Output of a DFT surrogate for known or invented materials (not calculations):

crystal	theory	remark	low-frequency dielectric constant
amorphous Y84Nb16 oxide	ML-r2SCAN	a learned potential made the glass	20.2
a-Si30.5B6.3O48.7N14.5	ML-r2SCAN	a learned potential made the glass	4.50